# Learned estimates of DFT results for materials that may not exist (not first-principles results)

GdTiO₃F (C2/m, #12)
functional: ML-r2SCAN shifted to the HSE06 gap
direct absorption at 589 nm: 0.0 per μm

HfScNb₂N₄ (P2/m, #10)
functional: ML-r²SCAN
states at the Fermi level: 0.372 per eV per atom